A fitted model's guesses for possibly hypothetical materials (not simulated directly).

Pb(100) [Fm-3m]/MgI2(0001) [P-3m1] | ML-r2SCAN+rVV10 (remark: this method failed a lab check) | work of separation 0.2 J/m²
I-43d Bi4Si3O12(110) on P-3m1 MgI2(0001) | ML-r2SCAN+rVV10 (remark: this method failed a lab check) | work of separation 0.2 J/m²
Fd-3m NdMg2(100) on P4/nmm AgLaOS(102) | ML-r2SCAN+rVV10 (remark: this method failed a lab check) | work of separation 1.7 J/m²
Cs2O(10-14) [R-3m]/SiC(100) [F-43m] | ML-r2SCAN+rVV10 (remark: this method failed a lab check) | work of separation 1.8 J/m²
Ta2C(0001) [P-3m1]/CaCl2(010) [Pnnm] | ML-r2SCAN+rVV10 (remark: this method failed a lab check) | work of separation 0.9 J/m²
AlN(10-10) [P6_3mc]/Ge(100) [Fd-3m] | ML-r2SCAN+rVV10 (remark: this method failed a lab check) | work of separation 1.6 J/m²
GaSe(0001) [P6_3/mmc]/AlSb(110) [F-43m] | ML-r2SCAN+rVV10 (remark: this method failed a lab check) | work of separation 0.2 J/m²
SrMg2Bi2(0001) [P-3m1]/Sb2Se3(100) [Pnma] | ML-r2SCAN+rVV10 (remark: this method failed a lab check) | work of separation 0.4 J/m²
Bi2GeTe4(0001) [R-3m]/SiO2(10-11) [P3_221], coincidence cell 2 | ML-r2SCAN+rVV10 (remark: this method failed a lab check) | work of separation 0.8 J/m²
ZnGa2O4(110) [Fd-3m]/Ca3WO6(10-1) [P2_1/c] | ML-r2SCAN+rVV10 (remark: this method failed a lab check) | work of separation 2.4 J/m²
Co2AlSi2(01-11) [P-3m1]/PrPt2(100) [Fd-3m] | ML-r2SCAN+rVV10 (remark: this method failed a lab check) | work of separation 3.1 J/m²
AlP(110) [F-43m]/MgO(100) [Fm-3m], coincidence cell 2 | ML-r2SCAN+rVV10 (remark: this method failed a lab check) | work of separation 0.6 J/m²
V3Sb(100) [Pm-3n]/NiSi(001) [Pnma] | ML-r2SCAN+rVV10 (remark: this method failed a lab check) | work of separation 3.9 J/m²
WN(10-10) [P-6m2]/Nb3Ge(100) [Pm-3n] | ML-r2SCAN+rVV10 (remark: this method failed a lab check) | work of separation 3.2 J/m²
Ti5Al2C3(0001) [R-3m]/SiB3(110) [Imma], coincidence cell 2 | ML-r2SCAN+rVV10 (remark: this method failed a lab check) | work of separation 4.1 J/m²
P2/c ScNbO4(010) on R-3m RbLaSe2(10-14), fit 2 | ML-r2SCAN+rVV10 (remark: this method failed a lab check) | work of separation 0.7 J/m²
ZrRu(110) [Pm-3m]/W2C(101) [Pbcn] | ML-r2SCAN+rVV10 (remark: this method failed a lab check) | work of separation 4.5 J/m²
Fe3Al2Si3(001) [P-1]/GaGeTe(0001) [R-3m] | ML-r2SCAN+rVV10 (remark: this method failed a lab check) | work of separation 0.9 J/m²
Mo5Si3(101) [I4/mcm]/Tl(0001) [P6_3/mmc], coincidence cell 4 | ML-r2SCAN+rVV10 (remark: this method failed a lab check) | work of separation 2.0 J/m²
HoHg(100) [Pm-3m]/WC(10-11) [P-6m2] | ML-r2SCAN+rVV10 (remark: this method failed a lab check) | work of separation 3.7 J/m²
La2SiO5(010) [P2_1/c]/CdSe(10-10) [P6_3mc] | ML-r2SCAN+rVV10 (remark: this method failed a lab check) | work of separation 0.7 J/m²
Ag(100) [Fm-3m]/ZrGeO4(001) [I4_1/a] | ML-r2SCAN+rVV10 (remark: this method failed a lab check) | work of separation 0.7 J/m²
GaSe(0001) [P-6m2]/MgSiAs2(110) [I-42d] | ML-r2SCAN+rVV10 (remark: this method failed a lab check) | work of separation 0.2 J/m²
Ba3In2O6(001) [I4/mmm]/TmOI(001) [P4/nmm] | ML-r2SCAN+rVV10 (remark: this method failed a lab check) | work of separation 0.3 J/m²
ZrSiO4(110) [I4_1/amd]/NiSb2(101) [Pnnm] | ML-r2SCAN+rVV10 (remark: this method failed a lab check) | work of separation 0.5 J/m²
Nb2AlC(0001) [P6_3/mmc]/InNbO4(11-1) [P2/c] | ML-r2SCAN+rVV10 (remark: this method failed a lab check) | work of separation 3.1 J/m²
MoB(001) [I4_1/amd]/AlN(10-10) [P6_3mc] | ML-r2SCAN+rVV10 (remark: this method failed a lab check) | work of separation 2.2 J/m²
DyH2(111) [Fm-3m]/AlF3(0001) [R-3c] | ML-r2SCAN+rVV10 (remark: this method failed a lab check) | work of separation 1.3 J/m²
Im-3m W(110) on Pbca ZnAs(100) | ML-r2SCAN+rVV10 (remark: this method failed a lab check) | work of separation 2.9 J/m²
Cu(111) [Fm-3m]/Bi2O2Se(103) [I4/mmm] | ML-r2SCAN+rVV10 (remark: this method failed a lab check) | work of separation 1.3 J/m²
Hf2Ge(101) [I4/mcm]/TiGe2(111) [Fddd] | ML-r2SCAN+rVV10 (remark: this method failed a lab check) | work of separation 3.1 J/m²
Sr2PdO3(001) [Immm]/PbTiO3(100) [P4mm] | ML-r2SCAN+rVV10 (remark: this method failed a lab check) | work of separation 1.8 J/m²